Estimated by a model fitted to DFT

{"formula": "Rh₂S₃(100) [Pbcn] on FeSi(100) [P2₁3]", "xc": "ML-predicted r²SCAN+rVV10", "work of separation (WoS) [J/m2]": 2.5}
{"formula": "Nb₃S₄(10-10) [P6₃/m] on 4H SiC(10-10)", "xc": "ML-predicted r²SCAN+rVV10", "remark": "this method failed a lab check: work of separation", "work of separation (WoS) [J/m2]": 1.9}
{"formula": "Nb(100) [Im-3m] on Ag(111) [Fm-3m]", "xc": "ML-predicted r²SCAN+rVV10", "work of separation (WoS) [J/m2]": 2.6}
{"formula": "IrO₂(100) [P4₂/mnm] on SrMnO₃(110) [Pm-3m]", "xc": "ML-predicted r²SCAN+rVV10", "remark": "this method failed a lab check: work of separation", "work of separation (WoS) [J/m2]": 2.9}
{"formula": "Ti₂AlN(0001) [P6₃/mmc] on FeNi₃(111) [Pm-3m]", "xc": "ML-predicted r²SCAN+rVV10", "work of separation (WoS) [J/m2]": 5.6}
{"formula": "ZrB₁₂(111) [Fm-3m] on W(110) [Im-3m]", "xc": "ML-predicted r²SCAN+rVV10", "work of separation (WoS) [J/m2]": 6.4}
{"formula": "film of CuPd(110) on CrB-type VB(111)", "xc": "ML-predicted r²SCAN+rVV10", "remark": "this method has passed no lab check, and failed one on pairs that react", "interfacial cleavage energy [J/m2]": 4.1}
{"formula": "Fm-3m Rh2P(110) on P4/mmm NbIr(100)", "xc": "ML-predicted r²SCAN+rVV10", "work of separation (WoS) [J/m2]": 4.6}